Estimates for ideal, clean interfaces

ML-predicted r²SCAN+rVV10 gives ZrRh3(100) with a Cu(110) overlayer a work of separation of 3.5 J/m².